These calculated values have been blurred a little, so none is exact

Calculations on a complex of a Ge dopant on a Ga site and a native N interstitial in hexagonal gallium nitride with approximate HSE06 yield a trap level E$_{t}$ − E$_{v}$ (+/0) of 1.69 eV.

Calculations on B on Ga's site next to Cu on Ga's site in zinc-blende GaAs (F-43m) with approximate HSE06 yield a trap level E$_{t}$ − E$_{v}$ (-/2-) of 1.29 eV.

With approximate HSE06, we obtain for a lanthanum–oxygen divacancy in hexagonal lanthana (remark: the host may rearrange around v_La–v_O(+1)) a trap level E$_{t}$ − E$_{v}$ (+/-) of 1.2 eV.

With approximate HSE06, we obtain for a N dopant on an O site in o-hafnia (Pca2$_{1}$) (remark: the host may rearrange around N_O(+5); N_O(+5) may not be converged) a trap level E$_{t}$ − E$_{v}$ (5+/3+) of 1.38 eV.

With approximate HSE06, we obtain for La on Zr's site next to Mg on Zr's site in monoclinic ZrO2 (P21/c) (remark: the host may rearrange around La_Zr–Mg_Zr(-1)) a trap level E$_{t}$ − E$_{v}$ (-/3-) of 1.78 eV.

Calculations on a complex of a Sn dopant on an In site and a vacant P site in cubic indium phosphide (F$\bar{4}$3m) with approximate HSE06 yield a trap level E$_{t}$ − E$_{v}$ (2+/0) of 1.27 eV.

With approximate HSE06, we obtain for a complex of a S dopant on a N site and a Ti dopant on an Al site in wurtzite aluminum nitride a trap level E$_{t}$ − E$_{v}$ (+/0) of 3.78 eV.

Calculations on a complex of a Mg dopant on a Zn site and a N dopant on an O site in wurtzite zinc oxide (P6$_{3}$mc) with approximate HSE06 (remark: the host may rearrange around Mg_Zn–N_O(+3)) yield a trap level E$_{t}$ − E$_{v}$ (3+/0) of 0.39 eV.

With approximate HSE06, we obtain for an Al dopant on a Si site in disilicon dinitride oxide (Cmc2$_{1}$) a trap level E$_{t}$ − E$_{v}$ (0/-) of 0.54 eV.

With approximate HSE06, we obtain for a complex of a Ti dopant on a Mg site and H at an interstitial site in B1 magnesium oxide a trap level E$_{t}$ − E$_{v}$ (3+/2+) of 3.09 eV.

With approximate HSE06, we obtain for a complex of a P dopant on a S site and a Ta dopant on a Mo site in molybdenite (molybdenum disulphide) (P6$_{3}$/mmc) a trap level E$_{t}$ − E$_{v}$ (0/-) of 0.03 eV.

With approximate HSE06, we obtain for a complex of a Na dopant on a Cd site and a P dopant on a Te site in sphalerite-type cadmium telluride a trap level E$_{t}$ − E$_{v}$ (-/2-) of 0.92 eV.